Estimates for ideal, clean interfaces

Q: What does surrogate r2SCAN+rVV10 give for IrGe(101) deposited on Ni3Sn4(20-1)?
A: The work of separation is 2.32 J/m².

Q: What does surrogate r2SCAN+rVV10 give for V2B3(010) deposited on monoclinic MoTe2(001)?
A: The work of separation is 2.03 J/m².

Task: estimate the surrogate r2SCAN+rVV10 result for HfB2(0001) deposited on As2S3(010) (remark: this method failed a lab check: work of separation).
Answer: work of separation 3.69 J/m²

Task: estimate the surrogate r2SCAN+rVV10 result for KCl(100) deposited on SrO(100).
Answer: work of separation 0.32 J/m²

Q: What does surrogate r2SCAN+rVV10 give for ScAl3(111) deposited on trigonal La2O3(0001) (remark: this method failed a lab check: work of separation)?
A: The work of separation is 1.2 J/m².

Q: What does surrogate r2SCAN+rVV10 give for YSi(111) deposited on hexagonal BN(0001) (remark: this method failed a lab check: work of separation)?
A: The work of separation is 0.32 J/m².

Task: estimate the surrogate r2SCAN+rVV10 result for V3B2(201) deposited on K2Te(110) (remark: this method failed a lab check: work of separation).
Answer: work of separation 0.95 J/m²

Q: What does surrogate r2SCAN+rVV10 give for IrSi(011) deposited on Zr3AlN(001)?
A: The work of separation is 3.74 J/m².

Task: estimate the surrogate r2SCAN+rVV10 result for ZnGeN2(010) deposited on GdScO3(100).
Answer: work of separation 1.64 J/m²

Q: What does surrogate r2SCAN+rVV10 give for P63/mmc InSe(0001) on Pnma YF3(101)?
A: The work of separation is 0.26 J/m².

Q: What does surrogate r2SCAN+rVV10 give for SrS(100) deposited on BeO(10-10)?
A: The work of separation is 1.14 J/m².

Task: estimate the surrogate r2SCAN+rVV10 result for Pnma GdAlO3(100) on F-43m BN(110).
Answer: work of separation 2.04 J/m²

Task: estimate the surrogate r2SCAN+rVV10 result for Pm-3m HoMg(110) on Pnma PtSi(101).
Answer: work of separation 3.36 J/m²

Q: What does surrogate r2SCAN+rVV10 give for Hf(0001) on MoN(0001) (δ-MoN structure) (remark: this method has passed no lab check, and failed one on pairs that react)?
A: The work of separation is 5.37 J/m².

Q: What does surrogate r2SCAN+rVV10 give for P63/mmc Co(0001) on P42/mnm MgF2(101) (remark: this method failed a lab check: work of separation)?
A: The work of separation is 0.53 J/m².

Task: estimate the surrogate r2SCAN+rVV10 result for PdCu3(110) deposited on ferroelectric orthorhombic HfO2(210) (remark: this method failed a lab check: work of separation).
Answer: work of separation 1.48 J/m²